A fitted model's guesses for possibly hypothetical materials.

[ML-r²SCAN] Ga2Se [P42_12]: magnetic moment per atom = 0.00 μ_B/atom
[ML-r²SCAN] Ag5B4 [P63/mcm]: root-mean-square Fermi velocity = 6.8 ×10⁵ m/s
[ML-r²SCAN] Y2IrZn [Amm2]: fraction of daylight transmitted by a 10-nm-thick film = 29 %
[ML-r²SCAN] ZrHfB4 [P6/mmm]: hyperbolic bandwidth = 0.00 eV
[ML-r2SCAN+rVV10] Y3AsSe2 [P-3m1]: wavelength of the dip in R(λ) = 585 nm
[ML-r2SCAN+rVV10 with HSE06 band edges] K3NbSe4 [Pnma], W on the Nb site, Δμ at the growth limit of lowest defect ΔHf (remark: further charges may be stable): formation energy E_f of the defect with charge +1 for a Fermi level at the top of the valence band = -1.6 eV
[ML-r²SCAN] Y2V2Co15 [R-3m]: cell volume per atom = 13 Å^3/atom
[ML-r²SCAN] Sr4Pd4O11 [P1]: max. coupling kt² = 0.6 %
[ML-r2SCAN+rVV10 and r2SCAN] K2CdGeTe4 [I-42m]: highest electromechanical coupling k² in the thickness-shear mode = 1 %
[ML-r2SCAN+rVV10] Y3Mg4Sc9In2Te6 [P2/m]: figure of merit ρ0λ = 38 ×10⁻¹⁶ Ω m²
[ML-r²SCAN] Gd3LiO2 [I4/mmm], neutral Gd vacancy: change in total cell magnetization due to one vacancy = 3.46 μ_B
[ML-r²SCAN] NiMnTe [F-43m]: imaginary relative permittivity (2nk) at 633 nm = 16
[ML-r²SCAN] Ti2TaMo [F-43m]: negative of the ratio of the real to the imaginary part of the permittivity at 633 nm = 0.1
[ML-r²SCAN] Y4Nb2Cu2Ag2O13 [P2/c]: ν = 0.37
[ML-r²SCAN] Mg6SnPd10Rh3 [P-4m2]: optical absorption per unit volume of a small spherical particle in water between 400 and 700 nm = 20 μm²/μm³
[ML-r²SCAN] AgScP2Se7 [C2], calculated at 300 K: lattice contribution to the thermal conductivity = 0.5 W/(m·K)
[ML-r²SCAN] Ba4Sr2Ga2PtAu8 [R-3m]: reflectivity at 633 nm = 53 %
[ML-r²SCAN] HoTi3Si2 [P6/mmm]: optical absorption per unit volume of a small spherical particle in water between 400 and 700 nm = 16 μm²/μm³
[ML-r2SCAN+U] (010) Bi3ScO6 surface [Cmc2_1]: estimated band gap at the surface = 2.8 eV
[ML-r2SCAN+U shifted to the HSE06 gap] YFe(PO4)2 [I-4m2]: optical absorption coefficient for vertical transitions at a wavelength of 589 nm = 0 per μm
[ML-r2SCAN+rVV10] Al(111)/MgTiO3(0001) interface: interfacial spacing d = 2.1 Å
[ML-r2SCAN+rVV10 and r2SCAN] Ru2S5 [Cc]: largest shear piezoelectric modulus d = 1.9 pC/N
[ML-r²SCAN] Sr3Si2O7 [P2_1/c], calculated at 300 K: τ_median of heat-conducting phonons = 6 ps
[ML-r2SCAN+rVV10 and r2SCAN] Na2Se3 [Cmc2_1]: effective LO phonon energy ħω_LO = 20 meV
[ML-r²SCAN] HfMg6Al5Co11Sn3 [P6_3/mmc]: saturation magnetic polarisation Js = 0.01 T
[ML-r²SCAN] Mg2CuBiP2 [Cc]: electron effective mass mn* (density of states) = 0.7 m_0
[ML-r²SCAN] Ti4Ni3Au4 [Immm]: root-mean-square Fermi velocity = 3.0 ×10⁵ m/s
[ML-r²SCAN] CaMgAgSc [F-43m]: ε2 at 1.5 eV excluding the intraband (Drude) term = 11
[ML-r²SCAN] ZrFeSn2 [Pmma]: volumetric mass density = 7.8 g/cm^3
[ML-r²SCAN] BaLa5Cu3 [P6_3/mcm]: DOS at the Fermi level = 1.1 per eV per atom
[ML-r2SCAN+rVV10] Li8Zn3Cd3P4Se18 [P-6]: energy separation between the two lowest conduction bands = 0.1 eV
[ML-r2SCAN+U+rVV10 shifted to the HSE06 gap] Mg3CoCl8 [R-3m]: long-wavelength limit of the optical refractive index n∞ = 1.7